Crystal, Symmetry, System, Functional, Remark, Result
ZrMg4Ag, P-62m, -, ML-r2SCAN, -, elastic tensor component C33 95 GPa
Mn2BiO5, "C2/c, No. 15", -, ML-r2SCAN+U and HSE06, -, linear birefringence 0.247
SeMg2Pd2, "P-3m1, No. 164", -, ML-r2SCAN, -, Young's modulus 62 GPa
Pa2AgPF16, "R-3m, No. 166", -, ML-r2SCAN + spin-orbit coupling, -, spin splitting of the conduction band 0.0 meV
MgGa, Pnma, -, ML-r2SCAN, -, Poisson's coefficient ν 0.287
PdPtSi4, Pmma, -, ML-r2SCAN, -, "ε″ (interband, 1.5 eV) 18.1"
Gd2GeAt2, "P-3m1, No. 164", -, ML-r2SCAN+rVV10, -, "c-axis hole mass m_h,c 8.2 m₀"
Rb2NpAtBr6O22, P21, -, ML-r2SCAN and HSE06, -, frequency of the strongest IR mode 710 1/cm
SrMo(PO4)2, "P-1, No. 2", -, ML-r2SCAN+U, -, Weiss temperature -2 K
Dy3FeSi3, "C2/m, No. 12", -, ML-r2SCAN, "probably metallic, and in good metals electrons carry most of the heat", glass limit of κ_lat 0.827 W/(m·K)
Cu2Pt3O8, "Cmc21, No. 36", at 300 K, ML-r2SCAN, -, phonon frequency below which 50% of the heat is carried 61.6 1/cm
BaSc3Os2Ge, "P4/nmm, No. 129", -, ML-r2SCAN, -, "ε″ (interband, 0.75 eV) 23.1"